Machine-learning estimates, not calculations

At the ML-predicted HSE06 level, migration of interstitial Cu in HfZrO4 in Pc (ordered ferroelectric, charge +2) shows a long-range migration barrier of 1.72 eV.

According to surrogate r2SCAN, the +6 state of Se atom at an interstitial site in Al2O3 in R-3c (corundum) has a migration energy of 4.56 eV.

At the ML-predicted r2SCAN level, interstitially diffusing W in the 0 charge state in zinc-blende AlAs shows a migration barrier of 1.67 eV.

At the surrogate HSE06 level, migration of interstitial Si in BAs in F-43m (zinc-blende, charge 0) shows a rate-limiting migration barrier of 1.3 eV.